Machine-learned estimates follow: all values approximate what the named method would give, and none is a calculation or measurement. Some random noise has been added.

As for the 1NN complex of H occupying one Si site with an interstitial Hf atom in SiGe, ordered as zinc blende (the real alloy is random) (remark: all defects neutral), the defect-pair binding energy with estimated HSE06 comes out at about 2.88 eV.
The segregation energy for the Zr_i defect at the interface between Ta5Si3 and Si(111) (remark: an idealized interface), according to estimated r2SCAN, is about -2.5 eV.
[estimated HSE06] The defect binding energy (pair and separate parts all uncharged, positive means bound) for the first-neighbour pair formed by substitutional Li on the Ge site and O occupying one Ge site in SiGe is about 2.7 eV.
Evaluating the separation energy per unit area (after relaxation, impurity kept on the side that minimizes the energy) for the interface between Be(0001) and NiSi2(110) (fluorite structure) containing O at an areal density of 12.2 nm^-2 (remark: this method has passed no lab check, and failed one on pairs that react) with estimated r2SCAN+rVV10 gives 0.73 J/m².
The estimated r2SCAN+rVV10 number for the relaxed separation energy per unit area of Pd(001) on cubic perovskite-type SrMoO3(110) with O at a coverage of 3/4 ML trapped beneath the film (remark: this method has passed no lab check, and failed one on pairs that react) is about 2.1 J/m².
The short answer is that the estimated HSE06 association energy (energy released on pairing, with all species neutral) for monolayer WSe2 containing an added O atom on top of the layer and Ge at a site normally held by W as nearest neighbours is about 1.3 eV.
Next is germanium containing a single W interstitial attached to a vacancy decorated with four B on adjacent substitutional sites, where estimated HSE06 puts the attachment energy (one extra neutral interstitial joining a neutral cluster, positive if bound) at about 4.97 eV.
If you need the dopant segregation energy (positive if the dopant prefers the semiconductor interior to every interface site) for Zr at an interstitial site at the interface between RhSi and Si(110) (remark: an idealized interface), estimated r2SCAN gives -2.32 eV.
At the estimated r2SCAN level, the impurity-modified work of separation for Nb(110) on TiN(001) (rock salt structure) with Al at a coverage of 0.92 ML where the two meet (remark: not checked against measurements) is about 1.21 J/m2.
For the Mn-on-Ge substitution immediately neighbouring Ti at an interstitial site in germanium (remark: all defects neutral), the defect-defect binding energy expected from estimated HSE06 is about 2.76 eV.
Note on Se at a site normally held by Ge and substitutional Mg on the Si site side by side in SiGe, ordered as zinc blende (the real alloy is random): pair binding energy (energy of the isolated neutral defects minus that of the neutral pair) with estimated HSE06 is 2.5 eV.
Method: estimated r2SCAN; property: work of separation; structure: Ag(111) bonded to C49-type TiSi2(111) with a sheet density of 1.2e15 O atoms per cm² in between (remark: not checked against measurements); value: 0.45 J/m².
If you need the binding energy for a single Mg atom replacing W and the Sn_W substitutional defect side by side in WS2 (P63/mmc) (remark: all defects neutral), estimated HSE06 gives 0.88 eV.
For reference, the estimated r2SCAN relaxed adhesion energy (work per area to split the interface, minimized over which surface keeps the impurity) for Pd2Si(0001) (Fe2P structure) coated with Tl(0001), with an amount of O equivalent to 1.00 ML at the boundary (remark: not checked against measurements) is about 0.9 J/m2.
Using estimated HSE06, we find that the neutral complex binding energy for an interstitial Zn atom paired with a single Li atom replacing W at nearest-neighbour distance in WSe2 (P63/mmc) is 2.3 eV.
The estimated HSE06 pairwise binding energy for the centre in zinc-blende ZnS resulting from the capture of one Na atom in an interstitial position by the V_S defect (remark: all defects neutral) is 2.1 eV.
Entry for C at a site normally held by Si at the Si(110) face beneath a layer of ScNi2Ga (remark: an idealized interface): estimated r2SCAN dopant segregation energy (best interface site relative to the semiconductor interior, negative if the interface is preferred) = -1.33 eV.
For the binding energy (neutral pair relative to its separate neutral parts, positive if bound) for a single Bi atom replacing As with Ge at a site normally held by In as its nearest neighbour in InGaAs2, the estimated HSE06 value is 0.06 eV.
